- Zr6SN (R-3): ML-r²SCAN T_D 369 K
- SrMg11Ni (C2/m): ML-r²SCAN T_D 351 K
- Ba3Co2HfO9 (P-3m1): ML-r2SCAN+U T_D 480 K
- YAlMoO6 (P-31c): ML-r²SCAN T_D 584 K
- La6Sr2TeSe3 (C2/m): ML-r2SCAN+rVV10 T_D 209 K
- Zn4TeSe2S (I-42m): ML-r2SCAN+rVV10 T_D 281 K
- Rh13Si2 (P2/m): ML-r²SCAN T_D 450 K
- Ta5V3Ni10B10Ru2 (I4mm): ML-r²SCAN T_D 586 K
- CuZrPt2Al2 (P-3m1): ML-r²SCAN T_D 283 K
- Sr6FRu (R-3): ML-r²SCAN T_D 175 K
- YRh3C (Pm-3m): ML-r²SCAN T_D 403 K
- Mn2Ir9Sb (P4/mmm): ML-r²SCAN T_D 365 K